# Machine-learning estimates for known or invented materials

ML-r2SCAN run on Tm6SbO12 (R-3, rhombohedral) finished: vibrational free energy at 1000 K = -254 meV atom⁻¹
ML-r2SCAN+rVV10 run on Os(0001)/Mo5Si3(101) (remark: this method failed a lab check) finished: Young contact angle θY = 71 °
ML-r2SCAN+rVV10 run on (11-20) InSb surface (P6_3mc, hexagonal), from the bulk band edges finished: electron affinity (EA) = 4.52 eV
ML-r2SCAN+rVV10 run on Y2Zn2Se5 (C2/m) finished: estimated slope of the minimum direct gap vs. ln(V/V0) = 2.02 eV
ML-r2SCAN+rVV10 shifted to the HSE06 gap run on ZnH13C5N2Cl3 (Pc, monoclinic) finished: estimated onset energy in excess of the band gap Eg = 0.170 eV
ML-r2SCAN run on Co2RhPt (I4/mmm, tetragonal) finished: N(EF) = 0.710 per eV per atom
ML-r2SCAN run on Zr3PbC (Pnma, orthorhombic) finished: N(EF) = 0.499 per eV per atom
ML-r2SCAN+rVV10 shifted to the HSE06 gap run on Na2HgSiTe4 (I-42m, tetragonal) finished: direct absorption onset at α = 10 μm⁻¹ = 2.11 eV